Machine-learning estimates, not calculations

cubic Si(110) with a cubic ZrMo₂(110) overlayer / ML-predicted r²SCAN+rVV10 (remark: this method failed a lab check: work of separation) / work of separation: 4.53 J/m²
C15 YPt₂(111) with a tetragonal WSi₂(001) overlayer / ML-predicted r²SCAN+rVV10 / work of separation: 3.88 J/m²